Surrogate-model predictions

HfSiO4 (I41/amd), Ga on O's site next to S on O's site by ML-HSE06 → binding energy (positive if they attract) (Ga_O(0) + S_O(0) → Ga_O–S_O(0)) 1.16 eV
4H-silicon carbide, Pt atom occupying a Si lattice site adjacent to a S atom occupying a C lattice site by ML-HSE06 → binding energy (positive if they attract) (Pt_Si(-1) + S_C(+2) → Pt_Si–S_C(+1)) 1.75 eV
diamond-cubic Ge (Fd-3m), Be on Ge's site next to Si on Ge's site by surrogate HSE06 → binding energy (positive if they attract) (Be_Ge(-2) + Si_Ge(0) → Be_Ge–Si_Ge(-2)) -0.11 eV
GaN (gallium nitride), Na atom occupying a Ga lattice site adjacent to a Te atom occupying a N lattice site by ML-HSE06 → binding energy (positive if they attract) (Na_Ga(-1) + Te_N(+1) → Na_Ga–Te_N(0)) 2 eV
cubic BAs (F-43m), Ca on B's site next to Ga on B's site by ML-predicted HSE06 → binding energy (positive if they attract) (Ca_B(-1) + Ga_B(0) → Ca_B–Ga_B(-1)) -0.1 eV
cubic diamond (carbon), substitutional In adjacent to substitutional P by ML-estimated HSE06 → binding energy (positive if they attract) (In_C(+1) + P_C(+1) → In_C–P_C(+2)) -1.01 eV
ordered Hf₀.₅Zr₀.₅O₂ (Pc, #7), La atom occupying a Zr lattice site adjacent to a Hf vacancy, an ordered alloy by surrogate HSE06 → binding energy (positive if they attract) (between neutral defects) 1.36 eV
zinc-blende InP (F-43m), Ca on In's site next to interstitial F by ML-estimated HSE06 → binding energy (positive if they attract) (between neutral defects) 1.19 eV
anatase titanium dioxide, Ba atom occupying a Ti lattice site adjacent to a P atom occupying an O lattice site by ML-HSE06 → binding energy (positive if they attract) (Ba_Ti(-2) + P_O(+7) → Ba_Ti–P_O(+5)) 2.17 eV
monoclinic zirconia, B atom occupying a Zr lattice site adjacent to a Nb atom occupying a Zr lattice site by ML-estimated HSE06 → binding energy (positive if they attract) (B_Zr(0) + Nb_Zr(+1) → B_Zr–Nb_Zr(+1)) 0.28 eV
Si (silicon), substitutional Ag adjacent to substitutional Te by ML-HSE06 → binding energy (positive if they attract) (Ag_Si(0) + Te_Si(+2) → Ag_Si–Te_Si(+2)) 0.98 eV
cubic Y2O3 (Ia-3), Fe on Y's site next to Ti on Y's site by ML-predicted HSE06 → binding energy (positive if they attract) (Fe_Y(-1) + Ti_Y(-1) → Fe_Y–Ti_Y(-2)) 0.19 eV
hexagonal lanthanum oxide (P3̄m1, #164), As atom occupying a La lattice site adjacent to a Ge atom occupying a La lattice site by ML-estimated HSE06 → binding energy (positive if they attract) (between neutral defects) 0.62 eV
alpha-quartz silica (P3₂21, #154), Cu atom occupying a Si lattice site adjacent to interstitial O by ML-HSE06 → binding energy (positive if they attract) (Cu_Si(-3) + O_i(-2) → Cu_Si–O_i(-5)) -2.74 eV
MgO (magnesium oxide), C atom occupying an O lattice site adjacent to a K atom occupying a Mg lattice site by ML-predicted HSE06 → binding energy (positive if they attract) (C_O(-1) + K_Mg(-1) → C_O–K_Mg(-2)) -0.37 eV
ZnO (zinc oxide), C atom occupying an O lattice site adjacent to interstitial Zn by ML-HSE06 → binding energy (positive if they attract) (between neutral defects) 2.67 eV